Crystal & Theory & Remark & Conduction band offset of the second layer with respect to the first layer [eV] \\
\hline
In$_{0.375}$Al$_{0.5625}$Ga$_{0.0625}$As/Zn$_{0.3125}$Cd$_{0.125}$Mg$_{0.5625}$S$_{0.375}$Se$_{0.625}$ interface (substrate: InP(001)) & ML-HSE06+SOC & this method failed a lab check & 0.09 \\
Si0.65625Ge0.3125Sn0.03125/Si0.6875Ge0.1875Sn0.125 on Al(001) & ML-HSE06+SOC & this method failed a lab check & -0.04 \\
Hg$_{0.3125}$Mg$_{0.6875}$Se$_{0.8125}$Te$_{0.1875}$/Hg$_{0.5625}$Mg$_{0.4375}$S interface (substrate: GaSb(001)) & ML-HSE06+SOC & this method failed a lab check & -0.43 \\
Si0.34375Ge0.65625/Si0.40625Ge0.5625Sn0.03125 on Ge(110) & ML-HSE06+SOC & this method failed a lab check & -0.02 \\
In$_{0.75}$Ga$_{0.25}$As$_{0.8125}$Sb$_{0.1875}$/AlAs$_{0.0625}$Sb$_{0.9375}$ interface (substrate: In$_{0.875}$Al$_{0.125}$As(001)) & ML-HSE06+SOC & this method failed a lab check & 1.22 \\
Hg$_{0.1875}$Zn$_{0.8125}$S$_{0.9375}$Se$_{0.0625}$/GaAs$_{0.5625}$P$_{0.4375}$ interface (substrate: ZnSe(001)) & ML-HSE06+SOC & this method failed a lab check & 0.45 \\
Si$_{0.75}$Ge$_{0.25}$/Si$_{0.28125}$Ge$_{0.71875}$ interface (substrate: Ge(001)) & ML-HSE06+SOC & this method failed a lab check & 0.46 \\
In$_{0.375}$Ga$_{0.625}$As$_{0.9375}$Sb$_{0.0625}$/CdS$_{0.125}$Se$_{0.875}$ interface (substrate: InAs(110)) & ML-HSE06+SOC & this method failed a lab check & 0.36 \\
Cd$_{0.375}$Mg$_{0.625}$Te/CdTe interface (substrate: CdTe(001)) & ML-HSE06+SOC & this method failed a lab check & -0.58 \\
ZnS0.25Se0.75/Zn0.75Mg0.25S0.1875Se0.8125 on Ge0.9375Sn0.0625(001) & ML-HSE06+SOC & this method failed a lab check & 0.07 \\
AlAs0.8125Sb0.1875/Ge on GaAs(110) & ML-HSE06+SOC & this method failed a lab check & 0.14 \\
AlAs$_{0.25}$P$_{0.75}$/GaAs$_{0.1875}$P$_{0.8125}$ interface (substrate: AlP(001)) & ML-HSE06+SOC & this method failed a lab check & 0.57 \\